# A fitted model's guesses for real and hypothetical materials (not calculations)

With ML-r²SCAN, we obtain for intermetallic Ca6MgNi2 in Immm, no. 71 an interband ε2 (1 eV) of 30.